Estimates for ideal, clean interfaces

Compound  Functional  Remark  Work of separation [J/m^2]
film of YGe$_{3}$(001) on bcc W(110)  surrogate r2SCAN+rVV10  -  3.45
Fd-3m LaRh2(110) on R-3c LaAlO3(01-12)  surrogate r2SCAN+rVV10  this method failed a lab check: work of separation  1.83